# Approximate values from a learned model for real and hypothetical materials (not first-principles results)

La$_6$PdGa (space group I4/mmm) / ML-r2SCAN / plasmonic quality −ε1/ε2 at 633 nm: 0.4
DyAgGa$_2$ (space group Cmcm) / ML-r2SCAN / plasmonic quality −ε1/ε2 at 633 nm: 0.1
Ti$_5$AlIn$_4$Pd$_4$ (space group Immm) / ML-r2SCAN / plasmonic quality −ε1/ε2 at 633 nm: 0.1
Ba$_2$Mg$_3$Ge$_4$Ga (space group P$\bar{4}$m2) / ML-r2SCAN / plasmonic quality −ε1/ε2 at 633 nm: 0.0
Al$_3$Nb$_2$Pt (space group P4/mmm) / ML-r2SCAN / plasmonic quality −ε1/ε2 at 633 nm: 0.2
Al5Zn (space group C2/m) / ML-r2SCAN / plasmonic quality −ε1/ε2 at 633 nm: 1.5
Sr$_2$Pd$_3$PtSn$_4$ (space group P$\bar{4}$m2) / ML-r2SCAN / plasmonic quality −ε1/ε2 at 633 nm: 1.1
Y$_2$Rh$_5$Ga$_2$Sb (space group P4/mbm) / ML-r2SCAN / plasmonic quality −ε1/ε2 at 633 nm: 0.1
Al$_2$CuTl (space group F$\bar{4}$3m) / ML-r2SCAN / plasmonic quality −ε1/ε2 at 633 nm: 0.9
LiMg$_9$Sc$_3$Ge (space group P$\bar{4}$m2) / ML-r2SCAN / plasmonic quality −ε1/ε2 at 633 nm: 0.5
AgRh$_5$In$_4$ (space group P4/mmm) / ML-r2SCAN / plasmonic quality −ε1/ε2 at 633 nm: 0.1
Sr2AlZn3SnAu6 (space group Cm) / ML-r2SCAN / plasmonic quality −ε1/ε2 at 633 nm: 0.7